Estimated by a model fitted to DFT

We ran ML-HSE06 hybrid DFT on the selenium-magnesium pair (Se$_\text{O}$–Mg$_\text{Hf}$) in monoclinic hafnium oxide and found that its binding energy (positive if they attract) (Mg_Hf(0) + Se_O(+6) → Mg_Hf–Se_O(+6)) is 3.39 eV.